Machine-learning estimates for materials that may not exist

## trigonal CaSb<sub>2</sub>O<sub>6</sub> (P-31m), (10-11) facet
ML-r²SCAN+rVV10 results
ionization potential (IP): 7.22 eV

## CaRhCr (R-3m)
ML-r2SCAN results
B<sub>0</sub>: 83 GPa

## I-42d CuInSe<sub>2</sub>(101) grown on C2/m In<sub>2</sub>Si<sub>2</sub>O<sub>7</sub>(010)
ML-r²SCAN+rVV10 with HSE06 band edges results
valence band discontinuity ΔE<sub>v</sub> (positive if higher in CuInSe<sub>2</sub>): 2.74 eV

## triclinic H<sub>9</sub>C<sub>11</sub>N<sub>4</sub>O<sub>4</sub>F<sub>7</sub> (P-1)
ML-r²SCAN+rVV10 results
formation energy per atom: -0.68 eV per atom

## hexagonal BeSe (P6<sub>3</sub>mc)
ML-r²SCAN and r²SCAN+rVV10 results
ion-clamped dielectric constant: 5.59

## monoclinic C<sub>12</sub>H<sub>11</sub>BrN<sub>4</sub>O<sub>2</sub>Pd (C2/m)
ML-HSE06 results
estimated band gap: 3.24 eV

## low-cristobalite GaPO<sub>4</sub>
ML-r²SCANh results
static dielectric constant ε<sub>0</sub>: 4.75

## ScS2 (Pa-3), S migration by the vacancy mechanism, path: the easiest
ML-r²SCAN on a learned potential's paths results
migration barrier: 0.84 eV